Surrogate-model predictions

Crystal  Method  Interfacial work of separation [J m⁻²]
Pbam PbZrO3(100) on Cmcm AgCuS(010)  surrogate r2SCAN+rVV10  0.5